Rough figures, taken from calculations and perturbed at random

[approximate HSE06] polar orthorhombic HfO2, La_Hf-Zr_Hf pair (remark: the host may rearrange around La_Hf–Zr_Hf(+1); the host may rearrange around La_Hf–Zr_Hf(+2)): +2/+1 level relative to the VBM = 0.49 eV
[approximate HSE06] 3C-SiC, B_C-V_Si pair (remark: B_C–v_Si(+1) can rearrange into a lower defect; v_Si can rearrange into a lower defect): binding energy of the complex formed via B_C(+1) + v_Si(0) → B_C–v_Si(+1) = 1.43 eV